At the ML-r2SCAN+rVV10 and r2SCAN level, AlTe [P-6m2] shows an E$_{b}$ (electron polaron) of 11 meV. According to ML-r²SCAN, SnBiCl$_{7}$ [#4] has an E$_{b}$ (electron polaron) of 106 meV. At the ML-r2SCAN+rVV10 and r2SCAN level, CuLaCdTe$_{3}$ [#63] shows an E$_{b}$ (electron polaron) of 19 meV. According to ML-r2SCAN+rVV10 and r2SCAN, MgBi$_{2}$S$_{4}$ [#227] has an E$_{b}$ (electron polaron) of 38 meV. At the ML-r²SCAN level, K5HfO4(OH) [C2/m] shows an E$_{b}$ (electron polaron) of 155 meV. At the ML-r²SCAN level, NbTiLaO$_{6}$ [#163] shows an E$_{b}$ (electron polaron) of 385 meV. According to ML-r²SCAN, CuBa$_{2}$SbO$_{6}$ [#87] has an E$_{b}$ (electron polaron) of 137 meV. According to ML-r²SCAN, SnIn$_{2}$O$_{4}$ [#25] has an E$_{b}$ (electron polaron) of 91 meV.